Properties predicted by machine learning for materials that may not exist.

## In0.1875Ga0.8125As0.5625P0.4375–In0.1875Al0.5Ga0.3125As0.4375P0.5625 heterointerface, (001) orientation, at the in-plane lattice constant of Ge
ML-HSE06 + SOC results
estimated energy gap of In0.1875Ga0.8125As0.5625P0.4375: 1.47 eV

## Cd5 Mn3 O36 Pt9 Se6 (No. 186)
ML-r2SCAN+U results
separation of the two highest valence bands in the VBM spin channel: 0.007 eV

## C5H4SrN2O5 (No. 2)
ML-r2SCAN+rVV10 shifted to the HSE06 gap results
Abbe number (ν_d): 30.1

## Ca1 N1 O6 V1 (No. 188)
ML-DD-r2SCANH with spin-orbit coupling results
bandgap difference (lowest direct − fundamental, DD-r2SCANH): 0.031 eV

## As1 B12 H12 I2 N2 (No. 143)
ML-r2SCAN results
non-SOC r2SCAN band gap: 2.67 eV

## C2 N1 Y6 (No. 12)
ML-r2SCAN results
66 component of the elastic stiffness tensor in Voigt notation: 38.8 GPa

## SrSnGe (Pnma)
ML-r2SCAN results
bulk modulus B: 35 GPa

## Cd5 La2 Sn1 (No. 63)
ML-r2SCAN results
lowest plasmon energy: 11.1 eV